{"formula": "BaNa6Nb2O12Sr3", "sg": "P6_3/m", "xc": "ML-r2SCAN meta-GGA", "effective mass of electrons [m_e]": 1.56}
{"formula": "PaVFe4CuO12", "sg": "C2", "xc": "ML-r2SCAN+U", "effective mass of electrons [m_e]": 9.2}
{"formula": "ordered In0.25Ga0.75Te", "sg": "P2_1/c", "xc": "ML-r2SCAN+rVV10", "effective mass of electrons [m_e]": 0.38}
{"formula": "Ba2O6PuY", "sg": "C2/m", "xc": "ML-r2SCAN meta-GGA", "effective mass of electrons [m_e]": 20.2}
{"formula": "LaO6ScY2", "sg": "R-3", "xc": "ML-r2SCAN meta-GGA", "effective mass of electrons [m_e]": 1.84}
{"formula": "potassium hexafluoroiridate(IV)", "sg": "C2/m", "xc": "ML-r2SCAN meta-GGA", "effective mass of electrons [m_e]": 23.1}
{"formula": "Ca8ZnAg6As3P5", "sg": "P21", "xc": "ML-r2SCAN meta-GGA", "effective mass of electrons [m_e]": 0.240}
{"formula": "Li9BiB12Pd3O30", "sg": "P-3m1", "xc": "ML-r2SCAN meta-GGA", "effective mass of electrons [m_e]": 3.8}
{"formula": "Al31FeO48", "sg": "I4/mmm", "xc": "ML-r2SCAN meta-GGA", "effective mass of electrons [m_e]": 37}
{"formula": "CaCuTiO4·H2O", "sg": "P21/c", "xc": "ML-r2SCAN meta-GGA", "effective mass of electrons [m_e]": 13.0}
{"formula": "FHOY", "sg": "P2_12_12_1", "xc": "ML-r2SCAN+U", "effective mass of electrons [m_e]": 1.49}
{"formula": "Ac3Al2S9Sc", "sg": "P-3m1", "xc": "ML-r2SCAN+U", "effective mass of electrons [m_e]": 0.48}
{"formula": "Br6I5K2Li2V2", "sg": "Cm", "xc": "ML-r2SCAN+U+rVV10", "effective mass of electrons [m_e]": 4.3}
{"formula": "Ca3F2I3", "sg": "Cmcm", "xc": "ML-r2SCAN meta-GGA", "effective mass of electrons [m_e]": 1.15}
{"formula": "O9Si4Sr", "sg": "P-4b2", "xc": "ML-r2SCAN meta-GGA", "effective mass of electrons [m_e]": 0.54}
{"formula": "Ba3CeS6Sc", "sg": "R-3c", "xc": "ML-r2SCAN+rVV10", "effective mass of electrons [m_e]": 2.42}